1. AgBrF6 [R-3]: ML-r2SCAN+SOC r2SCAN Eg w/ SOC 1.88 eV
2. TiMoNi6 [Pmm2]: ML-r2SCAN interband contribution to ε2 at 5 eV 7.95